Machine-learning estimates, not calculations

Q: What does surrogate r2SCAN+rVV10 give for cubic LiGa (100) on top of cubic LuPd (100)?
A: The work of separation is 2.2 J/m².

Task: estimate the surrogate r2SCAN+rVV10 result for R-3m TlBiTe2(0001) on Cmc21 Rb2Se3(110).
Answer: work of separation 0.4 J/m²

Task: estimate the surrogate r2SCAN+rVV10 result for the Li2SiO3 (100)–CoAl (110) interface (remark: this method failed a lab check: a work of adhesion's change between two substrates).
Answer: work of separation 0.5 J/m²

Q: What does surrogate r2SCAN+rVV10 give for Pm-3m TbMg(111) on P-62m TaN(11-20)?
A: The work of separation is 2.8 J/m².

Q: What does surrogate r2SCAN+rVV10 give for cubic YMg (100) on top of orthorhombic K2Se3 (110) (remark: this method failed a lab check: work of separation)?
A: The work of separation is 3.5 J/m².

Q: What does surrogate r2SCAN+rVV10 give for rhombohedral KLaTe2 (10-14) on top of tetragonal ZnSb2O6 (100)?
A: The work of separation is 1.1 J/m².

Q: What does surrogate r2SCAN+rVV10 give for orthorhombic ZrGe2 (001) on top of tetragonal CuAu (101)?
A: The work of separation is 2.1 J/m².

Task: estimate the surrogate r2SCAN+rVV10 result for cubic YZn (111) on top of tetragonal SrGa4 (112).
Answer: work of separation 1.9 J/m²

Q: What does surrogate r2SCAN+rVV10 give for Pm-3m CoGa(110) on P4/mbm YB4(100)?
A: The work of separation is 2.5 J/m².

Q: What does surrogate r2SCAN+rVV10 give for cubic Au (111) on top of tetragonal InBi (001)?
A: The work of separation is 1 J/m².

Task: estimate the surrogate r2SCAN+rVV10 result for P63/mmc La(0001) on I41md NbP(001).
Answer: work of separation 3.2 J/m²

Task: estimate the surrogate r2SCAN+rVV10 result for cubic ZrC (100) on top of hexagonal CuS (0001).
Answer: work of separation 2 J/m²